Q: What does ML-DFT-HSE06 give for monoclinic BaCeSe4 (C2/m, No. 12)?
A: The predicted bandgap is 0.9 eV.

Task: estimate the ML-r²SCAN+rVV10 result for the Ni(111)–C-terminated tungsten carbide-structured MoC(0001) interface (remark: this method failed a lab check).
Answer: ideal work of separation (W_sep) 5.9 J/m2

Q: What does ML-r²SCAN+rVV10 with HSE06 band edges give for a film of orthorhombic NiSi(001) on chalcopyrite MgGeAs2(001) (remark: this method failed a lab check)?
A: The Ec − EF at the interface is 1.0 eV.

Q: What does ML-DFT-r2SCAN give for orthorhombic Sc4Nb3ZnSe11 (Cmcm, No. 63)?
A: The r2SCAN plasma frequency is 1.2 eV.

Task: estimate the ML-HSE06 with spin–orbit coupling result for the interface of ZnSe with ZnTe0.5625S0.4375 grown on InP(001) (remark: this method failed a lab check).
Answer: valence band discontinuity ΔEv (positive if higher in ZnSe) -0.4 eV

Q: What does ML-DFT-r2SCAN give for monoclinic Sr4RuRh2 (C2/m, No. 12)?
A: The bulk modulus K is 36 GPa.

Q: What does ML-DFT-PBEsol give for the (41-50) surface of Nb4BeGe2Si (R3)?
A: The surface energy per unit area is 2.4 J/m2.

Q: What does ML-r²SCAN+rVV10 give for amorphous Si0.57Al0.36B0.07O1.046N0.492 (remark: a learned potential made the glass)?
A: The formation energy E_f is -2.3 eV/atom.